Machine-learning estimates, not calculations

tetragonal CuBSe<sub>2</sub> (101)/orthorhombic Sr<sub>2</sub>Sn (100) interface by ML-estimated r²SCAN+rVV10 → W<sub>sep</sub> 1.5 J/m²
P4/mmm CoPt(100) on R-3m Sr2NBr(10-14) by ML-estimated r²SCAN+rVV10 (remark: this method failed a lab check: work of separation) → W<sub>sep</sub> 1.6 J/m²
Pm-3m NbIr3(111) on P213 CoSi(111) by ML-estimated r²SCAN+rVV10 → W<sub>sep</sub> 4.4 J/m²
cubic NdSe (100)/tetragonal HgCdTe<sub>2</sub> (001) [zincblende (100)] interface by ML-estimated r²SCAN+rVV10 (remark: this method failed a lab check: work of separation) → W<sub>sep</sub> 0.9 J/m²